* Na<sub>3</sub>Zn<sub>3</sub>GaP<sub>4</sub> (space group P6<sub>3</sub>mc, #186), at 300 K: ML-r2SCAN+rVV10 lattice heat diffusivity 0.89 mm²/s
* Cr<sub>4</sub>SiSe<sub>8</sub> (space group F-43m, #216), at 300 K: ML-DFT-r2SCAN lattice heat diffusivity 4.3 mm²/s
* GaMoO4 (space group C2/c), at 300 K: ML-r2SCAN+U lattice heat diffusivity 2.39 mm²/s
* LiAlP<sub>4</sub>O<sub>12</sub> (space group Pbcn, #60), at 300 K: ML-DFT-r2SCAN lattice heat diffusivity 1.42 mm²/s
* Lu<sub>2</sub>VWIO<sub>11</sub> (space group Cc, #9), at 300 K: ML-DFT-r2SCAN lattice heat diffusivity 0.95 mm²/s
* ErCrMoO<sub>6</sub> (space group Pmmm, #47), at 300 K: ML-r2SCAN+U lattice heat diffusivity 2.31 mm²/s
* Ag<sub>2</sub>Ga<sub>2</sub>Te<sub>3</sub>S (space group C2, #5), at 300 K: ML-r2SCAN+rVV10 lattice heat diffusivity 0.55 mm²/s
* Ba<sub>7</sub>Cl<sub>2</sub>F<sub>12</sub> (space group P-6, #174), at 300 K: ML-DFT-r2SCAN lattice heat diffusivity 0.59 mm²/s
* PrCaGeO<sub>5</sub> (space group C2/c, #15), at 300 K: ML-r2SCAN+U lattice heat diffusivity 1.10 mm²/s
* CuInSb<sub>4</sub>Se<sub>8</sub> (space group F-43m, #216), at 300 K: ML-DFT-r2SCAN lattice heat diffusivity 0.65 mm²/s
* Sb<sub>2</sub>S<sub>2</sub>O (space group R-3m, #166), at 300 K: ML-r2SCAN+rVV10 lattice heat diffusivity 1.25 mm²/s
* Sc<sub>2</sub>S<sub>3</sub> (space group P2<sub>1</sub>/m, #11), at 300 K: ML-DFT-r2SCAN lattice heat diffusivity 2.99 mm²/s
* K3Sc3NpS8 (space group R-3m), at 300 K: ML-DFT-r2SCAN lattice heat diffusivity 1.98 mm²/s
* SrSi2O5 (space group Cmce), at 300 K: ML-DFT-r2SCAN lattice heat diffusivity 2.48 mm²/s
* Ba<sub>3</sub>Sr<sub>3</sub>Sn<sub>2</sub>O<sub>2</sub> (space group P-31m, #162), at 300 K: ML-DFT-r2SCAN lattice heat diffusivity 0.88 mm²/s
* Y3CaO7 (space group Amm2), at 300 K: ML-DFT-r2SCAN lattice heat diffusivity 1.64 mm²/s